crystal & symmetry & method & static dielectric constant \\
\hline
AgBaP & P63/mmc & ML-DFT-r2SCAN & 22.6 \\
Al5Am5Sr9Ba6O30 & Pnma & ML-DFT-r2SCAN & 17.9 \\
Sr10Te2Se3O5 & P4/nmm & ML-r²SCAN and r²SCAN+rVV10 & 12.7 \\
SnCdCu2SeS3 & Cm & ML-DFT-r2SCAN & 13.2 \\
NbHfLaO6 & Pna21 & ML-DFT-HSE06 & 31.7 \\
CdGe7S12 & Amm2 & ML-r²SCAN and r²SCAN+rVV10 & 9.7 \\
V2Mg3O8 & C2/m & ML-DFT-r2SCAN & 8.9 \\
ScTlS2 & R-3m & ML-DFT-r2SCAN & 32.5 \\
Rb2TeSe4 & C2/m & ML-r²SCAN and r²SCAN+rVV10 & 13.4 \\
ScNa4SbO6 & C2 & ML-r²SCAN and r²SCAN+rVV10 & 9.7 \\
Ca3SO6 & Cmc21 & ML-DFT-r2SCAN & 9.5 \\
Ta2Sr3O8 & C2/m & ML-DFT-r2SCAN & 10.0 \\